Estimated by a model fitted to DFT

* P63/mmc Nb4AlC3(0001) on P63/mcm Y5Ge3(0001): estimated r2SCAN+rVV10 work per unit area to separate the interface into two free surfaces 3.19 J m⁻²